ML-r2SCAN predicts that amorphous HfO2-ZrO2-BaO (36 mol% ZrO2 and 12 mol% BaO, balance HfO2) (remark: a learned potential made the glass) has a DC dielectric constant of 19.3. ML-r2SCAN predicts that amorphous Fe43B28Ca16Al13 oxynitride with 60% N (remark: a learned potential made the glass) has a DC dielectric constant of 12.3. ML-r2SCAN gives orthorhombic TlAlO9S2 in P212121 an effective mass of holes of 9.0 m_0. ML-r2SCAN+rVV10 predicts that the (301) surface of tetragonal CoLa2N2 in I4/mmm has a WF of 2.31 eV. ML-r2SCAN gives triclinic V2Be2ZnO8 in P1 a low-frequency dielectric constant of 8.2. ML-r2SCAN predicts that tetragonal MgCu3Pd4 in I4/mmm has a plasma frequency of 5.32 eV. ML-r2SCAN+U predicts that monoclinic PuCa2LiO6 in P21/c (at 300 kelvin) has a κ_lat without phonon-isotope scattering of 2.34 W m⁻¹ K⁻¹. ML-r2SCAN predicts that rhombohedral Bi7TlGe6O24 in R3 has an ε_inf of 4.69.